monoclinic Mg₈Pd₂Ag (No. 12), (100) facet
functional: ML-DFT-r2SCAN
work function: 3.5 eV

cubic MoMnRuAl (No. 216), (110) facet
functional: ML-DFT-r2SCAN
surface energy σ: 2.5 J m-2

Ge/In₀.₁₂₅Ga₀.₈₇₅As heterostructure on Si₀.₇₅Ge₀.₂₅(001)
functional: ML-HSE06 with spin–orbit coupling
remark: this method failed a lab check
valence-band edge of Ge above that of In₀.₁₂₅Ga₀.₈₇₅As: 0.5 eV

rhombohedral P (No. 166), dilute As solute
functional: ML-r2SCAN+rVV10
E_sol relative to the pure solute element: 0.4 eV

monoclinic Pb₃AuSbS₅ (No. 8), migration of the Pb interstitial, ion charge: 1, path: the easiest
functional: ML-r2SCAN on a learned potential's paths
migration energy: 0.5 eV

tetragonal Ba₇VIr₄N₈ (No. 139), (001) facet
functional: ML-DFT-r2SCAN
work function: 1.6 eV

monolayer WSSe (S side down) on NbSe2
functional: ML-r2SCAN+rVV10
energy per unit area to separate the interface into unrelaxed slabs: 0.3 J m-2

hexagonal K₆CdTe₄ (No. 186)
functional: ML-r2SCAN and r2SCAN+rVV10
total (electronic + ionic) dielectric constant: 7

amorphous As56La25Al19 oxide
functional: ML-DFT-r2SCAN
remark: a learned potential made the glass
formation energy: -2.6 eV per atom

Zr2WMn3 (R-3m)
functional: ML-DFT-r2SCAN
bulk resistivity at room temperature: 31 μΩ-cm

glassy Zr₄₈Ni₄₇Mo₅ (at.%)
functional: ML-DFT-r2SCAN
remark: a learned potential made the glass; the modulus is about 15% above a fully relaxed glass's
elastic modulus: 88 GPa

cubic ordered Zn₀.₁₂₅Cd₀.₈₇₅Te (No. 216), (331) facet, from the bulk band edges
functional: ML-r2SCAN+rVV10
IP: 5.6 eV